Ca4Ge3O10 (#61) | ML-r2SCAN meta-GGA | highest polar longitudinal optical phonon frequency 819 cm⁻¹
Sm2Ti2O5S2 (I4/mmm) | ML-r2SCAN meta-GGA | highest polar longitudinal optical phonon frequency 994 cm⁻¹
MgCa2F6 (#139) | ML-r2SCAN+U and HSE06 | highest polar longitudinal optical phonon frequency 593 cm⁻¹
HgZn2Se3 (Cc) | ML-r2SCAN+rVV10 and r2SCAN | highest polar longitudinal optical phonon frequency 236 cm⁻¹
Bi11AgFr5Te9As3 (#36) | ML-r2SCAN and r2SCAN+rVV10 | highest polar longitudinal optical phonon frequency 190 cm⁻¹
Mg2OS (#122) | ML-r2SCAN+rVV10 and r2SCAN | highest polar longitudinal optical phonon frequency 624 cm⁻¹
Ag2NiI4 (Pbam) | ML-r2SCAN+U and HSE06 | highest polar longitudinal optical phonon frequency 176 cm⁻¹
Sn3Ba2O8 (#12) | ML-r2SCAN meta-GGA | highest polar longitudinal optical phonon frequency 627 cm⁻¹
CdCs2F4 (#139) | ML-r2SCAN and r2SCAN+rVV10 | highest polar longitudinal optical phonon frequency 418 cm⁻¹
RhOF (#62) | ML-r2SCAN+rVV10 and r2SCAN | highest polar longitudinal optical phonon frequency 702 cm⁻¹
FeTl5Mg7Cs7Cl29 (#2) | ML-r2SCAN and r2SCAN+rVV10 | highest polar longitudinal optical phonon frequency 381 cm⁻¹
CsBa7Ti4As9 (P31c) | ML-r2SCAN+rVV10 and r2SCAN | highest polar longitudinal optical phonon frequency 318 cm⁻¹